Crystal; Symmetry; Theory; Result
tetragonal Y2WIr4Si3; P-4m2, no. 115; ML-r²SCAN; rms Fermi velocity ⟨v_F²⟩^(1/2) 2.74 ×10⁵ m/s
Al4CoCu2Zn; R-3m; ML-r²SCAN; interband contribution to ε2 at 0.75 eV 32.2
Ba2CaNi4Sb3; P-4m2; ML-r2SCAN+rVV10; visible transmittance T_vis at a film thickness of 10 nm 41.9 %
monoclinic copper(II) iodate; Cc, no. 9; ML-r2SCAN with spin–orbit coupling; valence-band spin splitting Δv 11.55 meV
tetragonal LaCrGa2Bi (1 1 2); I4/mmm, no. 139; ML-r²SCAN; scalar surface stress ½ Tr f (positive if tensile) 0.82 N/m
rhombohedral aluminium oxyhydroxide; R-3m, no. 166; ML-vdW-DF-cx; ρ_calc 3.22 g/cm3
monoclinic Cu2VO2; C2/c, no. 15; ML-r2SCAN+U; frequency of the uppermost LO branch as q → 0 712 cm⁻¹
junction between ZnMgS (Zn fraction 0.0625) and ZnMgSe (Zn fraction 0.625) grown on ZnSe(001); -; ML-HSE06 with spin–orbit coupling; predicted band gap of Zn0.625Mg0.375Se 2.67 eV
SrRu2Ga3; Cmcm; ML-r²SCAN; Poisson's ratio σ 0.321
junction between InAlN (In fraction 0.3125) and AlGaN (Al fraction 0.75) grown on GaN(10−10); -; ML-HSE06 with spin–orbit coupling; predicted band gap of In0.3125Al0.6875N 3.06 eV
orthorhombic HfCo3Ga4; Pmmm, no. 47; ML-r²SCAN; interband contribution to ε2 at 5 eV 12.4
rhombohedral Zn3Bi2SeO7; R-3m, no. 166; ML-r2SCAN shifted to the HSE06 gap; long-wavelength index of refraction 2.23
CsBi(SO4)2; P212121; ML-r²SCAN; average volume per atom 16.3 Å3/atom
orthorhombic Be2SnSiP4; Pmn21, no. 31; ML-r2SCAN shifted to the HSE06 gap; lowest photon energy with direct absorption coefficient α_dir ≥ 10 μm⁻¹ 3.15 eV
triclinic C19H17BrO2; P-1, no. 2; ML-r2SCAN+rVV10; electron DOS effective mass 7.2 m₀
triclinic RaGa2GeSe3S3; P-1, no. 2; ML-r2SCAN+rVV10 shifted to the HSE06 gap; long-wavelength index of refraction 2.37